Crystal  Symmetry  Method  Shear modulus [GPa]
BiPSe3  C2/m, no. 12  ML-r²SCAN+D4  11